Surrogate-model predictions

ML-HSE gives Ti on Si's site next to interstitial Co in 4H-SiC (P63mc) a binding energy ((Ti_Si–Co_i)•• formed from Ti_Si× + Co_i••, isolated defects minus complex) of 0.53 eV.

ML-estimated HSE gives As on O's site next to In on Hf's site in monoclinic HfO2 (P21/c) a binding energy ((As_O–In_Hf)• formed from As_O•• + In_Hf′, isolated defects minus complex) of 1.07 eV.

surrogate HSE predicts that Be on Al's site next to La on Al's site in wurtzite AlN (P63mc) has a binding energy (neutral defects, isolated defects minus complex) of 0.74 eV.